# A fitted model's guesses for materials that may not exist (not first-principles results)

We ran ML-HSE06 + SOC on AlAs₀.₇₅P₀.₂₅/In₀.₁₈₇₅Al₀.₆₈₇₅Ga₀.₁₂₅P on a (001) AlAs₀.₈₇₅Sb₀.₁₂₅ substrate (remark: this method failed a lab check) and found that its conduction band offset ΔE_c (positive if lower in the first layer) is -0.08 eV.

When In₀.₁₈₇₅Ga₀.₈₁₂₅Sb/In₀.₂₅Al₀.₇₅Sb on a (001) In₀.₀₆₂₅Al₀.₉₃₇₅Sb substrate is calculated with ML-HSE06 + SOC (remark: this method failed a lab check), the conduction band offset ΔE_c (positive if lower in the first layer) is 0.73 eV.

When Al0.6875Ga0.3125P/Al0.6875Ga0.3125As0.875P0.125 on InP(001) is calculated with ML-HSE06 + SOC (remark: this method failed a lab check), the conduction band offset ΔE_c (positive if lower in the first layer) is 0.31 eV.

We ran ML-HSE06 + SOC on Al0.75Ga0.25As/Al0.5Ga0.5P on GaAs(110) (remark: this method failed a lab check) and found that its conduction band offset ΔE_c (positive if lower in the first layer) is -0.19 eV.

When In0.125Al0.1875Ga0.6875As/GaAs on Al0.125Ga0.875P(001) is calculated with ML-HSE06 + SOC (remark: this method failed a lab check), the conduction band offset ΔE_c (positive if lower in the first layer) is 0.08 eV.

We ran ML-HSE06 + SOC on In₀.₅Ga₀.₅As/In₀.₆₂₅Al₀.₃₇₅P on a (110) InP substrate (remark: this method failed a lab check) and found that its conduction band offset ΔE_c (positive if lower in the first layer) is 0.63 eV.

When InP₀.₉₃₇₅Sb₀.₀₆₂₅/GaP₀.₃₇₅Sb₀.₆₂₅ on a (001) In₀.₁₂₅Al₀.₈₇₅As substrate is calculated with ML-HSE06 + SOC (remark: this method failed a lab check), the conduction band offset ΔE_c (positive if lower in the first layer) is 0.55 eV.

We ran ML-HSE06 + SOC on GaSb/In0.25Al0.5625Ga0.1875As0.25Sb0.75 on In0.75Ga0.25As(001) (remark: this method failed a lab check) and found that its conduction band offset ΔE_c (positive if lower in the first layer) is 0.14 eV.

When Al0.375Ga0.625Sb/In0.125Al0.875As0.25Sb0.75 on Al0.4375Ga0.5625Sb(001) is calculated with ML-HSE06 + SOC (remark: this method failed a lab check), the conduction band offset ΔE_c (positive if lower in the first layer) is 0.07 eV.

We ran ML-HSE06 + SOC on In₀.₇₅Al₀.₂₅As/In₀.₅Al₀.₂₅Ga₀.₂₅As₀.₂₅P₀.₇₅ on a (110) InAs₀.₈₇₅P₀.₁₂₅ substrate (remark: this method failed a lab check) and found that its conduction band offset ΔE_c (positive if lower in the first layer) is 0.14 eV.

When In₀.₃₇₅Ga₀.₆₂₅As₀.₃₇₅Sb₀.₆₂₅/ZnSe₀.₄₃₇₅Te₀.₅₆₂₅ on a (001) InP substrate is calculated with ML-HSE06 + SOC (remark: this method failed a lab check), the conduction band offset ΔE_c (positive if lower in the first layer) is 0.56 eV.

When Zn₀.₄₃₇₅Cd₀.₅₆₂₅Se/In₀.₇₅Ga₀.₂₅As on a (001) In₀.₂₅Al₀.₇₅As substrate is calculated with ML-HSE06 + SOC (remark: this method failed a lab check), the conduction band offset ΔE_c (positive if lower in the first layer) is -0.28 eV.